Machine-learning estimates, not calculations

{"formula": "o-HfO2", "sg": "Pca21", "case": "C_Hf-H_i pair", "xc": "ML-estimated HSE06", "remark": "shallow levels aren't counted", "transition level above valence band (-3/-5) [eV]": 5.34}